Q: What does ML-r2SCAN+U shifted to the HSE06 gap give for NaVGeO₅ (C2/c)?
A: The refractive index extrapolated to infinite wavelength is 2.04.

Q: What does ML-r2SCAN give for Ba₂IrGa₇ (P4̄m2)?
A: The optical absorption per unit volume of a small spherical particle in water between 700 and 1350 nm is 4.98 μm²/μm³.

Q: What does ML-r2SCAN give for the (001) surface of Te5H18C15O2 (Pbca) (from the bulk band edges)?
A: The E_vac − E_CBM is 3.28 eV.

Task: estimate the ML-r2SCAN result for Tb₃ONS₂ (C2/m).
Answer: ωLO,max at Γ 661 cm⁻¹

Task: estimate the ML-r2SCAN result for MgIr₃B (P6̄2m).
Answer: lowest plasmon energy 18.7 eV

Q: What does ML-r2SCAN give for ErMnGe (Cmc2₁)?
A: The C44 is 62.0 GPa.

Task: estimate the ML-r2SCAN+rVV10 result for CoMnS₂ (P4̄m2).
Answer: cohesive energy Ec including the spin-orbit interaction 4.27 eV per atom

Task: estimate the ML-r2SCAN + SOC result for Tl₂Pb(AsO₄)₂ (P3̄).
Answer: magnitude of the conduction-band spin splitting 0.0 meV

Task: estimate the ML-r2SCAN result for Li₆Sc₂Ti₁₆N₂₁ (Cmmm).
Answer: Young's modulus of elasticity 424 GPa

Q: What does ML-r2SCAN+rVV10 give for RbK2As (Fm-3m)?
A: The estimated smallest direct gap is 1.26 eV.

Q: What does ML-r2SCAN give for Ba₆Mg₆In₃Co₂Pd (Aea2)?
A: The imaginary part of the interband dielectric function at 5 eV is 3.11.

Task: estimate the ML-r2SCAN result for Nb₃O (Pnma).
Answer: C12 161 GPa